Task: estimate the ML-DFT (r2SCAN) result for amorphous Co49B29Fe22 (remark: a learned potential made the glass).
Answer: density ρ 7.81 g/cm³

Task: estimate the ML-r2SCAN+rVV10 result for amorphous In38Zn26Co23As13 oxide (remark: a learned potential made the glass).
Answer: density ρ 5.98 g/cm³